# Output of a DFT surrogate for materials that may not exist

At the ML-r²SCAN+rVV10 with HSE06 band edges level, monolayer PdSe2 on NiSi2(111) (remark: this method failed a lab check) shows a barrier height ΦBn of 0.98 eV.
At the ML-r²SCAN+rVV10, without spin-orbit coupling, over all directions level, CoSbS in P2/c shows an electron band mass of 1.79 m0.
At the ML-r2SCAN level, YTi(10-11) surface in #187 shows a γ_surf of 1.21 J m-2.
At the ML-r2SCAN level, Cd3(PSe4)(PO4) in P-1 shows an electronic dielectric constant of 4.78.
According to ML-r²SCAN+D3, a-Ge0.28Se0.64S0.08 (remark: a learned potential made the glass) has an estimated bandgap without tail states of 1.81 eV.
According to ML-r2SCAN, ordered RbSe0.5S0.5(011) surface in #69 has a γ_surf of 0.18 J m-2.
At the ML-r2SCAN level, Na3Pu2Sn3Ge2Te5 in #25 shows a G of 20.4 GPa.
According to ML-r2SCAN, Ti35Nb3Ga14N23 in #2 has a formation energy per atom of -1.40 eV/atom.
At the ML-r²SCAN with hybrid band edges, after melting in r²SCAN level, the 4H-SiC/P0.6Hf0.4O1.7 interface (remark: this method failed a lab check) shows a conduction band offset Ec(P0.6Hf0.4O1.7) − Ec(4H-SiC) of 2.80 eV.
At the ML-r2SCAN level, Ca3La3In13Ni3Ag in P-6m2 shows an estimated band gap of 0.00 eV.
At the ML-r²SCAN+rVV10 level, Ba2Ni2SbPH2 in #187 shows an estimated band gap of 0.00 eV.
According to ML-r²SCAN+rVV10 with HSE06 band edges, Ta(110) on YF3(010) (β-YF3 structure) has a barrier height ΦBn of 3.37 eV.